Machine-learning estimates, not calculations

| Compound | Symmetry | Case | Theory | Fermi-level-dependent binding energy at the host's own trapped hole's level [eV] |
|---|---|---|---|---|
| HfO2 | Pca21 | one Li atom in an interstitial position directly beside the C-on-O substitution | estimated HSE06 | -0.97 |